an ML model of the study of a defect (r2SCAN, against HSE06's band edges) gives a H interstitial defect in Sr<sub>2</sub>P<sub>7</sub>I (P2<sub>1</sub>3, No. 198) (remark: further charges may be stable) a formation energy of the defect with the Fermi level at mid-gap, under growth conditions that favour it of 1.4 eV.